Estimated by a model fitted to DFT

surrogate r2SCAN+rVV10 run on R-3m Sr3V2O8(01-12) on Fm-3m LiBr(110) finished: work of separation = 0.88 J/m²